Properties predicted by machine learning for possibly hypothetical materials (not simulated directly)

[ML-r2SCAN+U+rVV10] Sr2CoS2Br2 (I4/mmm): Poisson's ratio σ = 0.26
[ML-r²SCAN] Ni5PbSn4Zr2 (C2/m, no. 12): Poisson's ratio σ = 0.32
[ML-r²SCAN] GeNa2Ni (Cmcm, no. 63): Poisson's ratio σ = 0.28
[ML-r2SCAN+rVV10] Sb3SeS3 (P21/m): Poisson's ratio σ = 0.29
[ML-r²SCAN] AlIn2Ni (Fm-3m, no. 225): Poisson's ratio σ = 0.37
[ML-r²SCAN] Rh3SiTa2 (C2/m, no. 12): Poisson's ratio σ = 0.32
[ML-r²SCAN] Y2In2Fe6Ni13Pt (Pmm2): Poisson's ratio σ = 0.32
[ML-r²SCAN] In2Pt5Zr (I4/mmm, no. 139): Poisson's ratio σ = 0.33
[ML-r²SCAN] Sc3CoRe2 (P4/mmm): Poisson's ratio σ = 0.31
[ML-r²SCAN] B4HfTa5 (P4/m, no. 83): Poisson's ratio σ = 0.22
[ML-r²SCAN] Mg4Rh2Y (P42/mnm, no. 136): Poisson's ratio σ = 0.34
[ML-r²SCAN] Pt3SnY (I4mm, no. 107): Poisson's ratio σ = 0.36
[ML-r2SCAN+U] N8SrV4 (C2/m, no. 12): Poisson's ratio σ = 0.28
[ML-r²SCAN] Co2Ga3Ru (P4/mmm, no. 123): Poisson's ratio σ = 0.27
[ML-r²SCAN] Mn2RhBi9 (P4/mmm): Poisson's ratio σ = 0.36
[ML-r²SCAN] Pd4CuAu3 (I4/mmm): Poisson's ratio σ = 0.39
[ML-r²SCAN] InMnPd2Se4 (I-42m, no. 121): Poisson's ratio σ = 0.43
[ML-r²SCAN] Cr2Mo3Si4 (C2, no. 5): Poisson's ratio σ = 0.23
[ML-r²SCAN] La3Ir2Pt4Rh2N4 (I4/mmm): Poisson's ratio σ = 0.33
[ML-r²SCAN] Ga2La8Zn (C2/m, no. 12): Poisson's ratio σ = 0.34
[ML-r²SCAN] AgMgNi (R-3m, no. 166): Poisson's ratio σ = 0.33
[ML-r²SCAN] Al2In7Ta4Y4 (Cm, no. 8): Poisson's ratio σ = 0.26
[ML-r²SCAN] BaPt3Sn (I4mm): Poisson's ratio σ = 0.35
[ML-r²SCAN] FeTa5 (Cmmm, no. 65): Poisson's ratio σ = 0.35